Surrogate-model predictions

P63/mmc Ti2InN(0001) on I-42d CuGaTe2(103) by surrogate r2SCAN+rVV10 (remark: this method failed a lab check: work of separation) => work per unit area to separate the interface into two free surfaces 2.76 J/m²
LaPb₃(111) [Pm3̄m]/HfC(100) [Fm3̄m] by surrogate r2SCAN+rVV10 => work per unit area to separate the interface into two free surfaces 1.3 J/m²
Fm-3m Pb(111) on R-3m KLaO2(0001) by surrogate r2SCAN+rVV10 (remark: this method failed a lab check: work of separation) => work per unit area to separate the interface into two free surfaces 0.32 J/m²
P6/mmm YB2(10-11) on Cmmm Ta5B6(010) by surrogate r2SCAN+rVV10 => work per unit area to separate the interface into two free surfaces 3.85 J/m²